Surrogate-model predictions

monoclinic HfO2, (C_O–Ag_Hf) defect complex by surrogate HSE (remark: shallow levels aren't counted) → (2-/3-) defect level above the top of the valence band 4.02 eV
4H-CSi, diffusion of silicon-site titanium via silicon vacancies, q = 0 by surrogate r²SCAN → migration barrier 5.36 eV